The following values are all machine-learning estimates of the named functional's results, rather than calculations or measurements. Some random noise has been added.

Checked the estimated r2SCAN segregation energy (best interface site versus semiconductor bulk, negative values favour pile-up) for Sb occupying one Ge site at the interface of Ge(001) with an overlayer of LaGe (remark: an idealized interface) and got -1.5 eV.
Next is one B atom in an interstitial position at the boundary between Si(001) and a film of Ir (remark: an idealized interface), where estimated r2SCAN puts the segregation energy per dopant atom at -4.02 eV.
The estimated r2SCAN functional places the segregation energy (final minus initial energy as the dopant leaves the semiconductor interior for the best interface site) for one Fe atom in an interstitial position at the junction of YIr2 and Ge(110) (remark: an idealized interface) at -2.09 eV.
The estimated r2SCAN functional places the segregation energy (best interface site versus semiconductor bulk, negative values favour pile-up) for the O interstitial at the junction of K and Si(111) (remark: an idealized interface) at -0.8 eV.
Estimated r2SCAN predicts the best-site segregation energy for the Sr/Si(111) heterointerface hosting a substitutional S atom (remark: an idealized interface) to be -1.7 eV.
Entry for interstitial Ta at the Si(001) face beneath a layer of Bi (remark: an idealized interface): estimated r2SCAN best-site segregation energy = about 0.1 eV.
The table lists the estimated r2SCAN interface segregation energy for the Ge-on-Si substitution where Y2Au (relaxed from COD 2018284) meets Si(001) (remark: an idealized interface) as about -0.11 eV.
